ML-r2SCAN meta-GGA predicts that Nb₆Ti₅Ge₅C₃ (Pm, monoclinic) has a K0 of 181 GPa.

ML-r2SCAN+D4 gives the nickel iridium vanadium sulfide NiIrVS₄ (Imma, orthorhombic) a ΔHf of -0.73 eV per atom.

ML-HSE06 hybrid DFT gives Cu₃O₂AsF₆ (Imm2, orthorhombic) an estimated energy band gap of 0.60 eV.

ML-r2SCAN meta-GGA gives Ga6Fe4N2O3 (P63mc) a modulus of elasticity in shear of 57 GPa.

ML-r2SCAN meta-GGA predicts that the indium gallium germanide InGa₂Ge₃ (P6/mmm, hexagonal) has an estimated energy band gap of 0.00 eV.

ML-r2SCAN with HSE06 band edges gives InAlP₂(001) with a ScNi overlayer (remark: this method failed a lab check) a φBn of 0.80 eV.

an ML model of the study of adsorption in HSE06+D4 (starting from r2SCAN's structures) predicts that the (111) surface plane of Hf-Ga-Al compound HfGaAl₂ (P4/mmm, tetragonal) has a hydrogen adsorption energy E_ads at the HSE06-D4 level of -0.26 eV.

an ML model of a dielectric-dependent hybrid + spin-orbit coupling predicts that the interface of BiScO₃ with Sr₀.₅Ca₀.₅Sn₀.₂₅Ti₀.₇₅O₃, coherently strained to (001)-oriented Ca₀.₅Pb₀.₅HfO₃ (remark: this method failed a lab check) has a band offset CBM(Sr₀.₅Ca₀.₅Sn₀.₂₅Ti₀.₇₅O₃) − CBM(BiScO₃) of -0.53 eV.

ML-r2SCAN meta-GGA predicts that the calcium aluminum phosphide CaAl₄P₃ (P4/mmm, tetragonal) has a ΔHf of -0.57 eV per atom.

ML-r2SCAN meta-GGA gives Pt and Au on each other's sites in Pt2Au7 (P-62m) (charge: 0) a defect formation energy E_form of a closely spaced antisite pair of 0.15 eV.

ML-r2SCAN meta-GGA gives SiGe₃C₄ (Cm, monoclinic) (temperature: 300) an isotopically pure average lattice thermal conductivity at 300 K (r2SCAN, BTE) of 217 W m⁻¹ K⁻¹.

ML-r2SCAN meta-GGA predicts that the titanium gallium germanide TiGa₂Ge (Cmcm, orthorhombic) has a ΔHf of -0.27 eV per atom.

ML-r2SCAN+rVV10 with HSE06 band edges gives Bi₂OS₂(001) grown on SiS₂(010) a band offset VBM(Bi₂OS₂) − VBM(SiS₂) of 1.50 eV.

ML-r2SCAN+U gives BaCa3Gd2V2O12 (P-1) a conduction-band effective mass of 5.6 mₑ.

ML-HSE06 + spin-orbit coupling predicts that the interface of In₀.₈₁₂₅Ga₀.₁₈₇₅As₀.₅₆₂₅P₀.₄₃₇₅ with Zn₀.₈₁₂₅Mg₀.₁₈₇₅S₀.₂₅Te₀.₇₅, coherently strained to (001)-oriented InP (remark: this method failed a lab check) has a band offset CBM(Zn₀.₈₁₂₅Mg₀.₁₈₇₅S₀.₂₅Te₀.₇₅) − CBM(In₀.₈₁₂₅Ga₀.₁₈₇₅As₀.₅₆₂₅P₀.₄₃₇₅) of 0.96 eV.

ML-r2SCAN+rVV10 with HSE06 band edges predicts that a Mo(111) contact to PdSe₂(001) (remark: this method failed a lab check) has a φBn of 0.39 eV.

ML-r2SCAN+U gives VFeP₂O₇ (P2₁/c, monoclinic) a conduction-band effective mass of 19.7 mₑ.

ML-r2SCAN meta-GGA gives the a-ZrO₂/AlRh interface (remark: a learned potential made the glass) an unrelaxed W_sep of 2.08 J/m^2.

ML-r2SCAN+rVV10 with HSE06 band edges gives monolayer HfS2 on As(0001) (remark: this method failed a lab check) a φBn of 0.24 eV.

ML-r2SCAN meta-GGA gives amorphous Si53Sr31Mg16 oxynitride with 34% N (remark: a learned potential made the glass) an energy of formation of -2.41 eV per atom.

ML-r2SCAN meta-GGA predicts that Na₂GaO₃H (Pnma, orthorhombic) (T/K = 300) has a lattice thermal conductivity without isotope scattering of 2.38 W m⁻¹ K⁻¹.

ML-HSE06 + spin-orbit coupling gives the interface of InₓAl₁₋ₓN (x = 0.125) with GaN, coherently strained to (0001)-oriented GaN (remark: this method failed a lab check) a band offset VBM(In₀.₁₂₅Al₀.₈₇₅N) − VBM(GaN) of -0.44 eV.

ML-r2SCAN meta-GGA predicts that the yttrium zirconium manganese selenide Y₂Zr₂Mn₂Se₉ (Pnma, orthorhombic) has a K0 of 63 GPa.

ML-r2SCAN meta-GGA gives the Cr-Zr compound Cr₂Zr (Pmmn, orthorhombic) a ΔHf of 0.10 eV per atom.